CaTaV3B4O15 in P-1 by ML-r2SCAN+U -> hole effective mass 7 m₀
trigonal Ba4O36Sn3TiZr12 in P312 by ML-r²SCAN -> hole effective mass 6 m₀